ML-r²SCAN+rVV10 gives a film of Pd (111) on Ta-terminated Ta2N (0001) a film–substrate separation of 2.1 Å.
ML-r²SCAN+rVV10 gives tetragonal Os2Rb4OCl10 (space group I4/mmm) an electron effective mass m_e* along the c direction of 11 m₀.
ML-r²SCAN+rVV10 gives the cubic AgCl (100)/cubic SrS (100) interface an interfacial dipole of 1.3 eV.
ML-r²SCAN+U predicts that orthorhombic Rh3Mo2Sc3Li6O18 (space group Imm2) has an electron effective mass m_e* along the c direction of 4 m₀.
ML-DD-r²SCANH with spin-orbit coupling predicts that cubic LuNaRb2Cl6 (space group Fm-3m) has an excess of the smallest direct bandgap over the fundamental bandgap at the DD-r2SCANH level of 0.02 eV.
ML-r²SCAN with spin–orbit coupling predicts that triclinic Ag9Ti3Y9Te16Se8 (space group P-1) has a valence-band spin-splitting strength α_v of 0.000 eV Å.
ML-r2SCAN predicts that hexagonal CdTi3B4 (space group P-6m2) has an incompressibility K of 170 GPa.
ML-r2SCAN gives Ti5CrAgO12 (space group Pc) a vibrational free energy at 200 K of 61 meV per atom.
ML-r2SCAN gives monoclinic Ir2UAs (space group P21/c) a cohesion energy of 6.4 eV atom⁻¹.
ML-r2SCAN gives NbFe2Rh3 (space group Cmmm) a net magnetization of 0.97 T.
ML-PBEsol+U gives orthorhombic WMoCoHfCa4O12 (space group Ima2) a maximum longitudinal piezoelectric stress coefficient of 0.6 C/m2.
ML-r²SCAN+rVV10 and r²SCAN gives monoclinic KSb2 (space group C2/m) a highest longitudinal-optic (LO) polar mode frequency of 179 cm^-1.